Estimated by a model fitted to DFT

Calculations on tetragonal Nb5Si3(101) on α-BiTaO4(010) with estimated r²SCAN+rVV10 (remark: this method failed a lab check: work of separation) yield a work of separation of 2.42 J/m².
With estimated r²SCAN+rVV10, we obtain for Cmcm YSi(001) on Pnma MoGe2(100) a work of separation of 1.97 J/m².
With estimated r²SCAN+rVV10, we obtain for trigonal Sb2Te(0001) on triclinic HfZrO4(001) [baddeleyite (001)] (remark: this method failed a lab check: work of separation) a work of separation of 0.39 J/m².
Calculations on cubic YPt3(110) on hexagonal Zr3Al3C5(0001) with estimated r²SCAN+rVV10 yield a work of separation of 4.14 J/m².